# Neural-network predictions for real and hypothetical materials (not simulated directly)

When Mn3Sb2S6 in Cmc21 (T = 300 K) is calculated with ML-r²SCAN+rVV10, the anharmonic linewidth/frequency (heat-capacity-weighted, %) is 4.27.
We ran ML-r2SCAN on La3MnAlS7 in P63 (T = 300 K) and found that its anharmonic linewidth/frequency (heat-capacity-weighted, %) is 2.38.
When NaGaGeS4 in P21/c (at 300 K) is calculated with ML-r2SCAN, the anharmonic linewidth/frequency (heat-capacity-weighted, %) is 4.77.
When ordered In0.25Al0.75P in P-43m (T = 300 K) is calculated with ML-r2SCAN, the anharmonic linewidth/frequency (heat-capacity-weighted, %) is 0.43.
When BiSCl in P63mc (at 300 K) is calculated with ML-r²SCAN+rVV10, the anharmonic linewidth/frequency (heat-capacity-weighted, %) is 3.51.
We ran ML-r²SCAN+rVV10 on zirconium nitride chloride in R-3m (T = 300 K) and found that its anharmonic linewidth/frequency (heat-capacity-weighted, %) is 1.07.
We ran ML-r2SCAN on Rb2Ca3As3O10 in C2/c (at 300 K) and found that its anharmonic linewidth/frequency (heat-capacity-weighted, %) is 4.47.
We ran ML-r2SCAN on NiAs2O4 in P21/c (T = 300 K) and found that its anharmonic linewidth/frequency (heat-capacity-weighted, %) is 1.70.
We ran ML-r2SCAN on Gd3YSe2O4 in I4/m (at 300 K) and found that its anharmonic linewidth/frequency (heat-capacity-weighted, %) is 1.94.
We ran ML-r2SCAN on CaGd2HfO6 in P21/c (T = 300 K) and found that its anharmonic linewidth/frequency (heat-capacity-weighted, %) is 4.63.
We ran ML-r²SCAN+rVV10 on CsLiNaP in P-3m1 (at 300 K) and found that its anharmonic linewidth/frequency (heat-capacity-weighted, %) is 3.77.
When BaBiMnFeO6 in R3 (T = 300 K) is calculated with ML-r²SCAN+U, the anharmonic linewidth/frequency (heat-capacity-weighted, %) is 3.77.
When BaSnSb2S6 in P-31c (T = 300 K) is calculated with ML-r2SCAN, the anharmonic linewidth/frequency (heat-capacity-weighted, %) is 4.04.
When Ba3In2MoO9 in P63 (T = 300 K) is calculated with ML-r2SCAN, the anharmonic linewidth/frequency (heat-capacity-weighted, %) is 4.16.
We ran ML-r2SCAN on AgAsO3 in R-3 (T = 300 K) and found that its anharmonic linewidth/frequency (heat-capacity-weighted, %) is 3.12.
When Fr2Pd3Se4 in Fddd (at 300 K) is calculated with ML-r²SCAN+rVV10, the anharmonic linewidth/frequency (heat-capacity-weighted, %) is 1.36.